Approximate values: calculated results with some random noise added.

Evaluating the Ec(Al₀.₈₁₂₅Ga₀.₁₈₇₅P) - Ec(In₀.₀₆₂₅Al₀.₉₃₇₅P) for the InₓAl₁₋ₓP (x = 0.0625)/AlₓGa₁₋ₓP (x = 0.8125) heterojunction, strained to GaP (001) with approximate HSE06+SOC gives about 0.29 eV.
The short answer is that the approximate r²SCAN+rVV10 with HSE06 band edges Ev(Mg₂NF) - Ev(GeO₂) for tetragonal germanium dioxide (100) with a L-Mg₂NF (001) overlayer is about 3.1 eV.
The value we adopt for the approximate DFT-r2SCAN lowest site segregation energy ΔE_seg of Cr in Pt at 900 K is about -0.02 eV.
In approximate DFT-r2SCAN, the Ev(In₀.₅Al₀.₅As) - Ev(In₀.₅Ga₀.₅As) associated with the junction between the In₀.₅Al₀.₅As layer and the underlying (001)-oriented In₀.₅Ga₀.₅As is about -0.1 eV.
In this work, the interfacial segregation energy relative to bulk Al₀.₂₅Ga₀.₇₅N for the S-on-N substitutional defect at the interface of Al₀.₂₅Ga₀.₇₅N on (0001)-oriented GaN (incorporated dose: 2.85x10^14 at/cm2) at the approximate DFT-HSE06 level is about -0.16 eV.
The approximate HSE06 (VASP, unrelaxed) data give the ΔSBH for electrons for the Se-on-Si defect in atomic layer 1 (site 1, next to 4 Si atoms) of the Si/amorphous Pt₀.₅₀Si₀.₅₀ junction, sample 1 as about -0.75 eV.
When the B_Si–Liᵢ center in c-silicon is treated with approximate DFT-HSE06, the binding energy (energy released on pairing) for neutral defects is 1.66 eV.
Turning to the Mg_Hf–Ti_Hf center in hafnium oxide (Pca2₁, orthorhombic), the approximate DFT-r2SCAN metastable double acceptor level (-1/-2) above Ev amounts to about 0.61 eV.
For the donor level (+1/0) above Ev of the Al_Ti–F_O center in anatase titanium dioxide (I4₁/amd, tetragonal), approximate DFT-HSE06 yields 0.5 eV.
For the InₓGa₁₋ₓAs (x = 0.375)/InₓGa₁₋ₓAs (x = 0.875) heterojunction, strained to InP (001), we find the approximate HSE06+SOC Ev(In₀.₃₇₅Ga₀.₆₂₅As) - Ev(In₀.₈₇₅Ga₀.₁₂₅As) to be about -0.06 eV.
For reference, the approximate DFT-r2SCAN binding energy (energy released on pairing) for P_Si• + Oᵢ× ⇌ (P_Si–Oᵢ)• for the P_Si–Oᵢ center in alpha-quartz silica is about 0.2 eV.
Note that the approximate r²SCAN+rVV10 with HSE06 band edges Ev(Ag₃PS₄) - Ev(La₃TaO₇) for Pmn21 Ag3PS4(010) on Cmcm La3TaO7(110) is about 0.6 eV.
For silicon in tungsten at 900 K, the lowest site segregation energy ΔE_seg expected from approximate DFT-r2SCAN is about -2.01 eV.
For SnS2 on SnSe (remark: unreliable, as it has next to no gap), the Ec(SnS₂) - Ec(SnSe) expected from approximate r²SCAN+rVV10 with HSE06 band edges is -1.24 eV.
Entry for Sn migration by the interstitial mechanism in MgO (Fm-3m, rock-salt, charge +2): approximate DFT-HSE06 Em (3D) = about 1.92 eV.
Our approximate DFT-HSE06 estimate of the triple acceptor level (-2/-3) below Ec for the Li_Zn–Va_Zn center in IGZO (P2/m, monoclinic, atomically ordered alloy) is about 1.0 eV.
Q: What is the approximate DFT-r2SCAN formation energy of a vacancy for diffusion of niobium-site molybdenum via niobium vacancies in bcc niobium? A: about 3.0 eV.
Approximate PBE0 binding energy (energy released on pairing) for Si_Hf′ + W_Hf′ ⇌ (Si_Hf–W_Hf)′′ for the Si_Hf–W_Hf center in monoclinic hafnium oxide: -0.04 eV.
